Estimated by a model fitted to DFT

4H-SiC, nearest-neighbor pair of substitutional scandium on the silicon sublattice and platinum substituting for silicon | ML-predicted HSE06 | binding energy of the pair in charge state -2 -0.26 eV
ferroelectric orthorhombic HfO2, complex of a La_Hf substitution and substitutional Si on the O sublattice | ML-estimated HSE06 | binding energy for all-neutral constituents 2.95 eV
silicon, nearest-neighbor pair of an O_i interstitial and Cl on the Si site | surrogate HSE06 | association energy for Cl_Si(+2) + O_i(0) → Cl_Si–O_i(+2) 0.64 eV
monoclinic ZrO2 [P21/c], complex of Si in place of one Zr atom and a N_i interstitial | estimated HSE06 | binding energy (attraction positive) for Si_Zr(0) + N_i(+1) → Si_Zr–N_i(+1) 1.43 eV
θ-Al2O3, nearest-neighbour pair of the Li_i defect and Cd substituting for Al | ML-HSE06 | binding energy of the complex formed via Cd_Al(-1) + Li_i(+1) → Cd_Al–Li_i(0) 0.78 eV
zinc-blende GaSb, S replacing a Sb atom beside a Be_Ga substitution | surrogate HSE06 | binding energy, neutral complex from neutral partners 1.08 eV
β-Ga2O3, complex of Mg on the Ga site and a Cr interstitial | ML-HSE06 | fixed-charge binding energy (q = 0) 0.63 eV
wurtzite GaN, C_Ga substitution paired with Y substituting for Ga | ML-predicted HSE06 | binding energy (positive if they attract) (between neutral defects) 0.75 eV
wurtzite AlN, Li_Al-Cl_i pair | ML-estimated HSE06 | binding energy (positive if they attract) (Fermi level at mid-gap) 2.45 eV